Machine-learning estimates, not calculations

With ML-predicted HSE06 hybrid DFT, we obtain for a complex of a Ga dopant on a Ge site and a Ga dopant on an O site in rutile germanium dioxide (P4$_2$/mnm) an association energy (E$_F$ at the CBM, energy cost of separating the pair) of -0.52 eV.

Calculations on a complex of a Li dopant on a C site and a N dopant on a C site in 4H-silicon carbide (P6$_3$mc) with surrogate HSE06 hybrid DFT yield an association energy ($\mathrm{Li_{C}}^{•}$ + $\mathrm{N_{C}}^{•}$ ⇌ ($\mathrm{Li_{C}}$-$\mathrm{N_{C}}$)$^{••}$, energy cost of separating the pair) of 0.12 eV.

Calculations on a complex of a P dopant on a Zn site and a Zn monovacancy in wurtzite zinc oxide (P6$_3$mc) with ML-HSE06 hybrid DFT yield an association energy ($\mathrm{P_{Zn}}^{•••}$ + $\mathrm{V_{Zn}}$′ ⇌ ($\mathrm{P_{Zn}}$-$\mathrm{V_{Zn}}$)$^{••}$, energy cost of separating the pair) of 2.24 eV.

With ML-HSE06 hybrid DFT, we obtain for a complex of a C dopant on an O site and a Li interstitial defect in monoclinic zirconia (P2$_1$/c) an association energy ($\mathrm{C_{O}}^{×}$ + $\mathrm{Li_{i}}^{•}$ ⇌ ($\mathrm{C_{O}}$-$\mathrm{Li_{i}}$)$^{•}$, energy cost of separating the pair) of 0.41 eV.

Calculations on Y on Hf's site next to interstitial Cr in HfO2 (Pca21) with ML-HSE06 hybrid DFT (remark: shallow levels aren't counted) yield a charge-state transition level (-4/-3) referenced to the VBM of 6.04 eV.

Calculations on F on As's site next to W on Ga's site in zinc-blende GaAs (F-43m) with surrogate HSE06 hybrid DFT yield an association energy (neutral pair from neutral constituents, energy cost of separating the pair) of 1.4 eV.

Calculations on Li on Al's site next to interstitial vanadium (V, which isn't a vacancy) in wurtzite AlN (P63mc) with ML-HSE06 hybrid DFT (remark: shallow levels aren't counted) yield a charge-state transition level (0/+1) referenced to the VBM of 2.29 eV.

Calculations on interstitial Cl next to interstitial H in diamond cubic Si (Fd-3m) with surrogate HSE06 hybrid DFT yield an association energy (E$_F$ at midgap, energy cost of separating the pair) of 1.27 eV.

Calculations on a complex of a Be dopant on an Al site and a Ge dopant on an Al site in corundum (alumina) with surrogate HSE06 hybrid DFT (remark: shallow levels aren't counted) yield a charge-state transition level (-2/0) referenced to the VBM of 6.08 eV.

With estimated HSE06 hybrid DFT, we obtain for a complex of a Fe dopant on a Zr site and a Ta dopant on a Hf site in monoclinic ordered Hf$_{0.5}$Zr$_{0.5}$O$_2$ (Pc) (an ordered alloy) (remark: shallow levels aren't counted) a charge-state transition level (+2/+3) referenced to the VBM of 0.33 eV.

Calculations on a complex of a Sr dopant on a Zn site and a Ga monovacancy in monoclinic IGZO (InGaZnO$_4$) (P2/m) (an ordered alloy) with ML-HSE06 hybrid DFT yield an association energy (E$_F$ at the VBM, energy cost of separating the pair) of 1.65 eV.